- Ba2AuSb3 in Fmmm, neutral Ba vacancy, Ba-rich: ML-r2SCAN meta-GGA formation enthalpy 3.73 eV